crystal	space group	theory	valence-band hole effective mass [mₑ]
Cs2UOBr5	No. 107	ML-r²SCAN+U	13.3
Pr(NH2SO3)3·2H2O	P-1	ML-r²SCAN+rVV10	19.4
Gd3B5O12	No. 53	ML-r2SCAN	9.6
Mn7H19Cl2CrN3	No. 2	ML-r²SCAN+rVV10	15.0
Sb10H11Cl5N2Re	No. 11	ML-r²SCAN+rVV10	2.90
LiCaSeF	P4/nmm	ML-r2SCAN	0.91
InGeO3	No. 148	ML-r²SCAN+U	1.02
YTl4InF10	No. 83	ML-r²SCAN+U	2.58
FrK7Pu4O12	No. 173	ML-r²SCAN+rVV10	17.1
KUAlSe4	P21/m	ML-r2SCAN	2.75
SnS3(PO4)6	No. 1	ML-r²SCAN+U	16.5
Na2ClF	No. 8	ML-r²SCAN+rVV10	3.7